Values estimated by a neural network (not simulated directly).

With ML-r2SCAN+rVV10 with HSE06 band edges, we obtain for AgAlS<sub>2</sub>(103) with a W<sub>2</sub>C(101) overlayer (remark: this method failed a lab check) a barrier height Φ<sub>Bp</sub> of 1.83 eV.